Estimates, from a fitted model

Columns: ML-estimated lattice constant a [nm]; ML-estimated linear thermal expansivity [10⁻⁶/K]; ML-estimated enthalpy of formation from the elements [eV atom⁻¹]
chalcopyrite MgSnP2 = 0.5873 4.6 -0.42
Al1 Co1 Ni2 (Fm-3m, cubic) = 0.4454 14 -0.36
O6 S1 Ta2 (P42/mnm, tetragonal) = 0.5619 6.3 -2.48
Ba5 Cu4 Dy8 O21 (I4/m, tetragonal) = 0.803 10 -3.08
C1 Cr3 Pt2 (P4332, cubic) = 0.6013 10 -0.27
Ca3LaRhO6 (R-3c) = 0.922 12 -2.89
Ga5 Te12 Yb3 (Ia-3d, cubic) = 1.196 14 -0.83
Cu1 Er2 O2 Se2 (P42/nmc, tetragonal) = 0.4072 13 -2.44
Ni0.65Rh1.35 (Fm-3m, cubic) = 0.3579 10 0.02
CaRh1.98Pt0.02 (Fd-3m, cubic) = 0.778 12 -0.40
Pb1 Pt1 Y1 (P-62m, hexagonal) = 0.773 13 -0.93
B2 Ga1 Y3 (P63/mmc, hexagonal) = 0.4096 10 -0.56
Al3Sc0.94Ti0.06 (Pm-3m, cubic) = 0.4053 15 -0.47
PrAgCdAs2 (P-3m1) = 0.4389 13 -0.73
As3 Ba5 Br1 O12 (P63/m, hexagonal) = 1.003 16 -2.63
Li2Eu1.5K0.5Nb3O10 (I4/mmm) = 0.3902 12 -2.96